Machine-learning estimates, not calculations

ML-HSE06 run on zinc-blende InP (F-43m), 1NN complex of the H_i defect with substitutional As on the In site finished: energy released by the reaction As_In(0) + H_i(+1) → As_In–H_i(+1) = 1.25 eV
ML-estimated HSE06 run on bulk hexagonal BN, Mn_B-C_i complex finished: binding energy (positive if they attract) (Mn_B(-1) + C_i(0) → Mn_B–C_i(-1)) = 1.79 eV
ML-estimated HSE06 run on Hf0.5Zr0.5O2 in hafnia's polar orthorhombic form, with Hf and Zr in alternate (001) planes, one B atom in place of a host Zr atom paired with the Cd_Zr substitutional defect at nearest-neighbour distance finished: reaction energy gain for B_Zr(-3) + Cd_Zr(-2) → B_Zr–Cd_Zr(-5) = -0.19 eV
ML-predicted HSE06 run on monoclinic HfO2, vacancy of Hf next to interstitial K finished: binding energy (positive if they attract) (v_Hf(-1) + K_i(+1) → v_Hf–K_i(0)) = 2.49 eV
surrogate HSE06 run on 4H-SiC (P63mc), complex of a H atom at an interstitial site and a Na interstitial finished: binding energy, neutral complex from neutral partners = 2.84 eV
ML-predicted HSE06 run on wurtzite ZnO, nearest-neighbour pair of substitutional Cd on the Zn site and substitutional Mo on the Zn site finished: binding energy with the Fermi level at the valence band's top = -0.24 eV
estimated HSE06 run on wurtzite GaN, C interstitial paired with interstitial N finished: binding energy, neutral complex from neutral partners = 2.25 eV
ML-HSE06 run on silicon, Cr_i interstitial paired with a Ni atom at an interstitial site finished: binding energy with the Fermi level at the valence band's top = 0.22 eV
ML-estimated HSE06 run on 2H-WS2 (P63/mmc), nearest-neighbor pair of Ti at a W site and O at a S site finished: fixed-charge binding energy for O_S(0) + Ti_W(-2) → O_S–Ti_W(-2) = 0.29 eV
estimated HSE06 run on zinc-blende GaSb (F-43m), substitutional copper on the gallium sublattice paired with the antimony vacancy finished: energy released by the reaction Cu_Ga(-2) + v_Sb(+1) → Cu_Ga–v_Sb(-1) = 0.97 eV
ML-HSE06 run on wurtzite AlN, complex of magnesium substituting for aluminum and substitutional manganese on the aluminum sublattice finished: fixed-charge binding energy for Mg_Al(-1) + Mn_Al(0) → Mg_Al–Mn_Al(-1) = 0.16 eV
estimated HSE06 run on alpha-Al2O3, Zn_Al substitutional defect adjacent to substitutional Nb on the Al site finished: binding energy (positive if they attract) (Nb_Al(+2) + Zn_Al(0) → Nb_Al–Zn_Al(+2)) = 0.21 eV
ML-estimated HSE06 run on α-Ge, Zn at a Ge site paired with a K interstitial finished: binding energy (positive if they attract) (Fermi level at the valence band's top) = 0.71 eV